Compound	Symmetry	Functional	Estimated band gap [eV]
Ag3CrS4	P-43m	ML-DD-r2SCANH with spin-orbit coupling	0.94
Y2LaNa3O6	C2/m	ML-DFT-HSE06	5.63